Estimated by a model fitted to DFT

HfO2 in Pca21, In on Hf's site next to Ta on Hf's site; ML-estimated HSE06 (remark: shallow levels aren't counted); (4-/5-) charge transition level above the VBM: 5.66 eV